Machine-learning estimates, not calculations

1. zircon (ZrSiO4), zinc-for-zirconium substitution adjacent to an oxygen-site vacancy (ZnZr–VO): ML-HSE binding energy of the complex (EF at midgap, positive = bound) 2.26 eV
2. rhombohedral perovskite LaAlO3, lithium-for-lanthanum substitution adjacent to a zinc-for-aluminum substitution (LiLa–ZnAl): ML-HSE binding energy of the complex ((Li_La-Zn_Al)⁰ formed from Li_La⁰ + Zn_Al⁰, positive = bound) 0.76 eV
3. cubic Y2O3 (space group Ia-3, no. 206), germanium-for-yttrium substitution adjacent to a copper interstitial defect (Ge_Y–Cu_i): surrogate HSE binding energy of the complex ((Ge_Y-Cu_i)⁴⁻ formed from Ge_Y³⁻ + Cu_i⁻, positive = bound) 0.67 eV
4. anatase TiO2 (space group I41/amd, no. 141), lanthanum-for-titanium substitution adjacent to a magnesium-for-titanium substitution (LaTi–MgTi): estimated HSE binding energy of the complex (EF at midgap, positive = bound) -0.13 eV
5. GaN, yttrium-for-gallium substitution adjacent to a chlorine interstitial defect (Y_Ga–Cl_i): ML-predicted HSE binding energy of the complex (EF at the VBM, positive = bound) 0.37 eV
6. β-Ga2O3 (space group C2/m, no. 12), calcium-for-gallium substitution adjacent to a carbon interstitial defect (Ca_Ga–C_i): ML-predicted HSE binding energy of the complex (EF at midgap, positive = bound) 1.09 eV
7. 4H-SiC, arsenic-for-carbon substitution adjacent to an oxygen interstitial defect (As_C–O_i): ML-HSE binding energy of the complex (EF at the VBM, positive = bound) -0.5 eV
8. alpha-quartz SiO2 (space group P3221), Ca on Si's site next to Te on O's site: ML-HSE binding energy of the complex ((Ca_Si-Te_O)⁺ formed from Ca_Si⁰ + Te_O⁺, positive = bound) 5.55 eV
9. C (space group Fd-3m, no. 227), gallium–vacancy pair (GaC–VC): surrogate HSE binding energy of the complex (neutral pair from neutral constituents, positive = bound) 7.66 eV
10. ordered Hf0.5Zr0.5O2 (space group Pc, no. 7), selenium-for-oxygen substitution adjacent to an oxygen-site vacancy (SeO–VO), an ordered alloy: surrogate HSE binding energy of the complex ((Se_O-V_O)⁺ formed from Se_O⁰ + V_O⁺, positive = bound) 0.81 eV
11. monoclinic ZrO2 (space group P21/c, no. 14), lanthanum-for-zirconium substitution adjacent to a rhenium-for-zirconium substitution (LaZr–ReZr): ML-predicted HSE binding energy of the complex (neutral pair from neutral constituents, positive = bound) 3.36 eV
12. zinc-blende BN, chlorine-for-nitrogen substitution adjacent to a carbon interstitial defect (Cl_N–C_i): ML-HSE binding energy of the complex (neutral pair from neutral constituents, positive = bound) 5.55 eV